Within ML-r2SCAN meta-GGA, tetragonal LaGe₂TaO₈ in #119 is found to have an ε(0) of 17.2. Ba7Sc6AgTe2Se15 in Pna21 was studied in ML-HSE06 hybrid DFT, where its predicted electronic band gap equals 0.15 eV. Within ML-r2SCAN+rVV10, NaCuIn2Te4 in P-1 is found to have a heat of formation of -0.49 eV/atom. Pm-3m BaZrO3(100) on P63/mmc BN(0001) was studied in ML-r2SCAN+rVV10 with HSE06 band edges, where its valence band lineup (film measured from the substrate) equals 0.50 eV. Fm-3m CaF2(110) on Fm-3m Rb2O(110) was studied in ML-r2SCAN+rVV10 with HSE06 band edges, where its valence band lineup (film measured from the substrate) equals -4.96 eV. rhombohedral Ba₁₇As₄SeBr₁₂ in #160 was studied in ML-HSE06 hybrid DFT, where its predicted electronic band gap equals 0.00 eV. Within ML-r2SCAN+rVV10 with HSE06 band edges, Cu(001) on a Sn-terminated SrSnO₃(010) (orthorhombic perovskite type) substrate is found to have a Schottky barrier to the conduction band of 0.92 eV. monoclinic GeSiS₃ (010) in #5 was studied in ML-r2SCAN meta-GGA, where its IP equals 5.96 eV.